ML-r2SCAN+rVV10 gives amorphous GeSbTe (atomic ratio Ge:Sb:Te = 22:26:52) (remark: a learned potential made the glass) a mass per unit volume of 5.7 g/cm3.

ML-hybrid DFT (HSE06) predicts that CdSe2O6F2 [P-3] has an estimated electronic band gap of 5.0 eV.

ML-r2SCAN+rVV10 predicts that C10H6Cl3NO2S [P-1] has an electron effective mass of 7 mₑ.

an ML model of the study of adsorption in HSE06+D4 (starting from r2SCAN+rVV10's structures) predicts that the (110) surface of Tl2HgSnSe4 (thallium mercury tin selenide) [I-42m] has an energy of adsorption of CO from the D4-corrected HSE06 hybrid functional of -0.2 eV.

ML-DFT (r2SCAN) predicts that B3AsO6 [P212121] has a compression modulus of 10 GPa.

ML-HSE06 + SOC gives the InAs–In0.1875Al0.8125As0.1875Sb0.8125 heterointerface, strained to InAs (001) (remark: this method failed a lab check) a conduction band discontinuity ΔE_c (positive if higher in In0.1875Al0.8125As0.1875Sb0.8125) of 1.4 eV.

ML-r2SCAN with HSE06's shift predicts that amorphous Al–Si–B–O–N (25.7 at.% Al, 11.2 at.% Si, 6 at.% B, 31.4 at.% O and 25.7 at.% N) (remark: a learned potential made the glass; this method failed a lab check) has an estimated optical gap E_opt from Tauc extrapolation of 4.9 eV.

ML-DFT (r2SCAN) predicts that NbV6Sn6 [P6/mmm] has a compression modulus of 129 GPa.

ML-r2SCAN+rVV10 gives Tl(0001)/TaN-terminated Ta2N(10−11) (remark: this method failed a lab check) an ideal work of separation of 1.3 J/m^2.

ML-DFT (r2SCAN) gives the (111) surface of AlBe [Pm-3m] an E_surf of 1.0 J/m^2.

ML-DFT (r2SCAN) predicts that Nb2Fe3N (niobium iron nitride) [P63/mmc] has a shear modulus of 111 GPa.

ML-DFT (r2SCAN) gives the (20-21) surface of intermetallic Fe2Al9Ti [P-3m1] a work function of 4.3 eV.

an ML model of a calculation of effective masses (r2SCAN on HSE06's structure, without spin-orbit coupling) gives Ni2Sc2O7 (nickel scandium oxide) [Fd-3m] an average hole effective mass of 2.2 mₑ.

ML-DFT (r2SCAN) predicts that La3YMg2Fe4B16 [R3m] has a compression modulus of 154 GPa.

ML-r2SCAN+rVV10 predicts that CuF2·2H2O [C2/m] has a hole eff. mass of 10 mₑ.

ML-HSE06 with spin-orbit coupling where it matters, over all directions gives BaSn3I2O11 [P21/c] an electron effective mass of 0.9 mₑ.

ML-hybrid DFT (HSE06) gives a vanadium atom occupying a Mo lattice site in In2Mo3O12 (indium molybdenum oxide) [P21/c] (remark: further charges may be stable) an E(0/+1) - E_VBM of 1.4 eV.

ML-DFT (r2SCAN) predicts that Sr2PdAu [P21/m] has a plasma frequency of 3.9 eV.

ML-DFT (r2SCAN) predicts that Nd9Sc2InO18 [Ia-3] has a shear modulus of 52 GPa.

ML-r2SCAN+rVV10 gives amorphous Al–Zr–La–O (17.8 at.% Al, 10.6 at.% Zr, 9.5 at.% La and 62.1 at.% O) (remark: a learned potential made the glass) an energy of formation ΔE_f of -3.5 eV/atom.

ML-hybrid DFT (HSE06) predicts that Gd2AlSbO7 [Imma] has an ε_inf of 3.8.

ML-r2SCAN+rVV10 predicts that amorphous Al–B–Sr–O (23 at.% Al, 12.3 at.% B, 5.8 at.% Sr and 58.8 at.% O) (remark: a learned potential made the glass) has a Young's modulus of elasticity of 84 GPa.

ML-DFT (r2SCAN) gives a neutral Pd-site vacancy in intermetallic IrPd2Au [Fm-3m] (Pd-rich) a defect formation energy of 0.8 eV.

ML-DFT (r2SCAN) gives the (11-26) surface of V2GaC (vanadium gallium carbide) [R3m] a work function of 4.1 eV.

ML-r2SCAN+U predicts that Sr6ScCr(BO3)6 [R-3] (remark: without LO-TO splitting) has a highest phonon wavenumber at q = 0 (without LO–TO splitting) of 1341 cm^-1.

ML-DFT (r2SCAN) gives intermetallic Ni2PdPt9 [P4/mmm] a compression modulus of 248 GPa.

ML-hybrid DFT (HSE06) gives intermetallic Ni9CuZn2 [P4/mmm] an estimated electronic band gap of 0.0 eV.

ML-r2SCAN+rVV10 gives the (110) surface of Y4Mg3Co [P4/mmm] a work function of 3.5 eV.

ML-HSE06 on a learned potential's paths gives Ba diffusion via vacancies in BaMn2C(PC4)2 [C2] (ion charge: 2, path: the easiest) an E_m of 1.3 eV.

ML-DFT (r2SCAN) predicts that largely disordered TiZr on top of HfO2 (remark: a learned potential made the glass) has an unrelaxed W_ad of 4.3 J/m^2.

ML-r2SCAN+rVV10 with HSE06 band edges gives Sc(0001) on Si3N4(10−10) (α-silicon nitride structure) an electron injection barrier of 3.1 eV.

ML-r2SCAN with HSE06 band edges gives interstitial H in Sc3Ga5O12 [Pm] (in the growth that favours it most) (remark: further charges may be stable) a formation energy for E_F in the middle of the band gap of 0.3 eV.